Properties predicted by machine learning for real and hypothetical materials:

Crystal & Theory & Remark & Schottky barrier to the conduction band [eV] \\
\hline
cubic MgAu(111) deposited on orthorhombic BaZnOS(010) & ML-r2SCAN+rVV10 with HSE06 band edges & this method failed a lab check & 0.8 \\
δ-NbN(100) deposited on orthorhombic As$_2$O$_5$(100) & ML-r2SCAN+rVV10 with HSE06 band edges & this method failed a lab check & 0.1 \\
bcc Nb(110) deposited on perovskite YScO$_3$(001) & ML-r2SCAN+rVV10 with HSE06 band edges & this method failed a lab check & 2.1 \\
cubic HoTl(110) deposited on rhombohedral Bi$_2$Te$_3$(0001) & ML-r2SCAN+rVV10 with HSE06 band edges & this method failed a lab check; 4f levels left out & -0.7 \\
hexagonal Zr$_3$Al$_3$C$_5$(0001) deposited on cubic SrO(100) & ML-r2SCAN+rVV10 with HSE06 band edges & this method failed a lab check & 0.5 \\
cubic Ir(100) deposited on rhombohedral GeTe(11$\bar{2}$0) & ML-r2SCAN+rVV10 with HSE06 band edges & this method failed a lab check & 0.6 \\
fcc Cu(110) deposited on trigonal TiS$_2$(0001) & ML-r2SCAN+rVV10 with HSE06 band edges & this method failed a lab check & 0.2 \\
antifluorite Ir$_2$P(110) deposited on cubic SrTiO$_3$(100), coincidence cell 2 & ML-r2SCAN+rVV10 with HSE06 band edges & this method failed a lab check & 0.7 \\
hexagonal Ru(0001) deposited on hexagonal K$_3$Sb(10$\bar{1}$0), coincidence cell 2 & ML-r2SCAN+rVV10 with HSE06 band edges & this method failed a lab check & -0.2 \\
orthorhombic AuSn$_4$(010) deposited on orthorhombic Sb$_2$Se$_3$(101) & ML-r2SCAN+rVV10 with HSE06 band edges & this method failed a lab check & 0.2 \\
pyrite-type CuS$_2$(110) deposited on zircon-type HfSiO$_4$(100) & ML-r2SCAN+rVV10 with HSE06 band edges & this method failed a lab check & 3.7 \\
hexagonal Pm(0001) deposited on orthorhombic BaTiO$_3$(100) & ML-r2SCAN+rVV10 with HSE06 band edges & this method failed a lab check; 4f levels left out & 0.2 \\
tetragonal Hf$_2$Si(101) deposited on cubic Rb$_3$AuO(110) & ML-r2SCAN+rVV10 with HSE06 band edges & this method failed a lab check & -0.2 \\
B2 HoRh(110) deposited on tetragonal BaAu$_2$O$_4$(110) & ML-r2SCAN+rVV10 with HSE06 band edges & this method failed a lab check; 4f levels left out & 0.9 \\
cubic TaC(100) deposited on cubic ScNiSb(110) & ML-r2SCAN+rVV10 with HSE06 band edges & this method failed a lab check & 0.3 \\
orthorhombic Ru$_5$Si$_3$(110) deposited on orthorhombic MgB$_7$(011), coincidence cell 3 & ML-r2SCAN+rVV10 with HSE06 band edges & this method failed a lab check & 1.1 \\
trigonal SiTe$_2$(10$\bar{1}$0) deposited on cubic RbCl(100) & ML-r2SCAN+rVV10 with HSE06 band edges & this method failed a lab check & 4.0 \\
cubic Ir(110) deposited on cubic SiC$_2$N$_4$(100), coincidence cell 2 & ML-r2SCAN+rVV10 with HSE06 band edges & this method failed a lab check & 3.6 \\
cubic SrTl(110) deposited on cubic CaO(100) & ML-r2SCAN+rVV10 with HSE06 band edges & this method failed a lab check & 1.8 \\
tetragonal Ba$_2$Nb$_5$O$_9$(001) deposited on cubic C(110) & ML-r2SCAN+rVV10 with HSE06 band edges & this method failed a lab check & 4.0 \\
tetragonal NbPd$_3$(001) deposited on tetragonal AgInS$_2$(101) & ML-r2SCAN+rVV10 with HSE06 band edges & this method failed a lab check & 0.2 \\
hexagonal Mo$_2$GaC(0001) deposited on hexagonal CdS(10$\bar{1}$0) & ML-r2SCAN+rVV10 with HSE06 band edges & this method failed a lab check & 0.2 \\
fcc Co(100) deposited on SiC(110) (F$\bar{4}$3m) & ML-r2SCAN+rVV10 with HSE06 band edges & this method failed a lab check & 0.7 \\
cubic TiC(100) deposited on rhombohedral Ba$_3$Nb$_2$O$_8$(01$\bar{1}$2) & ML-r2SCAN+rVV10 with HSE06 band edges & this method failed a lab check & 2.4 \\
body-centered tetragonal In(101) deposited on rhombohedral ZrCl$_2$(0001) & ML-r2SCAN+rVV10 with HSE06 band edges & this method failed a lab check & 0.8 \\
trigonal Ta$_2$C(0001) deposited on α-BaCu$_2$S$_2$(101) & ML-r2SCAN+rVV10 with HSE06 band edges & this method failed a lab check & 0.9 \\
cubic TiN(100) deposited on rhombohedral RbSmS$_2$(10$\bar{1}$4) & ML-r2SCAN+rVV10 with HSE06 band edges & this method failed a lab check; 4f levels left out & 0.5 \\
Pm-3n W(100) on R-3 ScCl3(0001) & ML-r2SCAN+rVV10 with HSE06 band edges & this method failed a lab check & 0.8 \\
hexagonal ZrNi$_3$(10$\bar{1}$0) deposited on cubic CaO(100) & ML-r2SCAN+rVV10 with HSE06 band edges & this method failed a lab check & 1.7 \\
WC-type ZrTe(10$\bar{1}$1) deposited on rhombohedral Ga$_2$O$_3$(01$\bar{1}$2) & ML-r2SCAN+rVV10 with HSE06 band edges & this method failed a lab check & 0.4 \\
Pm-3m ZrRh3(111) on P63/mmc LiO(0001) & ML-r2SCAN+rVV10 with HSE06 band edges & this method failed a lab check & 3.3 \\
tetragonal TiAl(001) deposited on cubic CaS(100) & ML-r2SCAN+rVV10 with HSE06 band edges & this method failed a lab check & 0.2 \\